Estimates for ideal, clean interfaces

When TaGe<sub>2</sub>(10-10) (P6<sub>2</sub>22) on MgBr<sub>2</sub>(0001) (P-3m1) is calculated with ML-predicted r2SCAN+rVV10 (remark: this method failed a lab check: work of separation), the W<sub>sep</sub> is 0.4 J/m^2.

We ran ML-predicted r2SCAN+rVV10 on P63/mmc Hf(10-10) on P4/nmm BaHI(001) (remark: this method failed a lab check: work of separation) and found that its W<sub>sep</sub> is 0.6 J/m^2.

We ran ML-predicted r2SCAN+rVV10 on CuZn(110) on SrMoO3(110) (cubic perovskite structure) (remark: this method has passed no lab check, and failed one on pairs that react) and found that its W<sub>sep</sub> is 1.1 J/m^2.

When Pt<sub>2</sub>Te<sub>3</sub>(0001) (R-3m) on Bi(01-15) (R-3m) is calculated with ML-predicted r2SCAN+rVV10, the W<sub>sep</sub> is 0.3 J/m^2.

When Ni<sub>3</sub>Sn<sub>4</sub>(20-1) (C2/m) on MnAs(10-10) (P6<sub>3</sub>/mmc) is calculated with ML-predicted r2SCAN+rVV10, the W<sub>sep</sub> is 1.7 J/m^2.

When a CuZn(110) coating on Si-ended A15-structured Mo<sub>3</sub>Si(110) is calculated with ML-predicted r2SCAN+rVV10 (remark: this method has passed no lab check, and failed one on pairs that react), the W<sub>sep</sub> is 2.7 J/m^2.

When Fdd2 Ag2O3(010) on I-4 Cu2ZnSnS4(001) is calculated with ML-predicted r2SCAN+rVV10, the W<sub>sep</sub> is 2.1 J/m^2.

When Pt(001) on SrVO3(110) (cubic perovskite structure) is calculated with ML-predicted r2SCAN+rVV10 (remark: this method has passed no lab check, and failed one on pairs that react), the W<sub>sep</sub> is 1.5 J/m^2.

We ran ML-predicted r2SCAN+rVV10 on Y<sub>3</sub>Ge<sub>5</sub>(010) (Fdd2) on TiSi(001) (Pnma) and found that its W<sub>sep</sub> is 1.7 J/m^2.

When Ti(10-11) (P6<sub>3</sub>/mmc) on PtTe(0001) (R-3m) is calculated with ML-predicted r2SCAN+rVV10, the W<sub>sep</sub> is 2.5 J/m^2.

We ran ML-predicted r2SCAN+rVV10 on I-42m NiSi3P4(102) on Fm-3m LiCl(100) and found that its W<sub>sep</sub> is 0.2 J/m^2.

When TbMg(100) (Pm-3m) on LaPt<sub>2</sub>(100) (Fd-3m) is calculated with ML-predicted r2SCAN+rVV10, the W<sub>sep</sub> is 3.1 J/m^2.

When P-6m2 WN(10-10) on P63/mmc CuAlO2(10-10) is calculated with ML-predicted r2SCAN+rVV10 (remark: this method failed a lab check: work of separation), the W<sub>sep</sub> is 1 J/m^2.

We ran ML-predicted r2SCAN+rVV10 on Nd<sub>2</sub>O<sub>2</sub>Se(0001) (P-3m1) on Al<sub>2</sub>O<sub>3</sub>(0001) (R-3c) and found that its W<sub>sep</sub> is 1.8 J/m^2.

We ran ML-predicted r2SCAN+rVV10 on P63/mmc YSF(0001) on I-42d CuGaSe2(110) and found that its W<sub>sep</sub> is 0.3 J/m^2.

We ran ML-predicted r2SCAN+rVV10 on Au(001) on NaTaO3(120) (orthorhombic perovskite structure) (remark: this method failed a lab check: a work of adhesion's change between two substrates) and found that its W<sub>sep</sub> is 0.6 J/m^2.

We ran ML-predicted r2SCAN+rVV10 on TiGa<sub>3</sub>(101) (I4/mmm) on YSi<sub>2</sub>(11-20) (P6/mmm) and found that its W<sub>sep</sub> is 2 J/m^2.

We ran ML-predicted r2SCAN+rVV10 on PtSn(10-11) (P6<sub>3</sub>/mmc) on Co<sub>2</sub>MnGe(111) (Fm-3m) and found that its W<sub>sep</sub> is 3.5 J/m^2.

When Rb<sub>2</sub>P<sub>3</sub>(111) (Fmmm) on AlSb(110) (F-43m) is calculated with ML-predicted r2SCAN+rVV10, the W<sub>sep</sub> is 0.5 J/m^2.

We ran ML-predicted r2SCAN+rVV10 on V(110) (Im-3m) on TiH<sub>2</sub>(101) (I4/mmm) and found that its W<sub>sep</sub> is 3.7 J/m^2.

When Fe<sub>3</sub>O<sub>4</sub>(100) (Fd-3m) on Co<sub>2</sub>MnGe(100) (Fm-3m) is calculated with ML-predicted r2SCAN+rVV10, the W<sub>sep</sub> is 3.1 J/m^2.

We ran ML-predicted r2SCAN+rVV10 on an Al(111) coating on thortveitite-structured Y<sub>2</sub>Si<sub>2</sub>O<sub>7</sub>(110) (remark: this method failed a lab check: a work of adhesion's change between two substrates) and found that its W<sub>sep</sub> is 1 J/m^2.

We ran ML-predicted r2SCAN+rVV10 on a TiN(001) coating on fluorite-structured SrF<sub>2</sub>(111) (remark: this method failed a lab check: a work of adhesion's change between two substrates) and found that its W<sub>sep</sub> is 0.5 J/m^2.

When AuSn(10-10) (P6<sub>3</sub>/mmc) on ThP(100) (Fm-3m) is calculated with ML-predicted r2SCAN+rVV10, the W<sub>sep</sub> is 1.3 J/m^2.